Estimated by a model fitted to DFT

o-HfO₂ in Pca2₁, orthorhombic, (Sc_Hf + Si_O) complex
functional: ML-estimated HSE06 hybrid DFT
remark: shallow levels aren't counted
ε(+/-) − Ev: 3.26 eV

4H-SiC in P63mc, Ge on Si's site next to Mo on Si's site
functional: estimated HSE06 hybrid DFT
remark: shallow levels aren't counted
ε(+/0) − Ev: 1.59 eV

beta-Ga₂O₃ in C2/m, monoclinic, (F_O + Naᵢ) complex
functional: estimated HSE06 hybrid DFT
remark: shallow levels aren't counted
ε(2+/0) − Ev: 4.16 eV

alpha-Al₂O₃, (Ni_Al + Hᵢ) complex
functional: ML-estimated HSE06 hybrid DFT
remark: shallow levels aren't counted
ε(2-/3-) − Ev: 7.26 eV

α-quartz SiO₂ in P3₂21, trigonal, (Be_Si + Ca_Si) complex
functional: surrogate HSE06 hybrid DFT
remark: shallow levels aren't counted
ε(2-/3-) − Ev: 4.77 eV